Surrogate-model predictions

estimated HSE06 predicts that the Zn_Si-Si_i pair in orthorhombic Si2N2O has a binding energy associated with Zn_Si(-2) + Si_i(+2) → Zn_Si–Si_i(0) of 3.79 eV.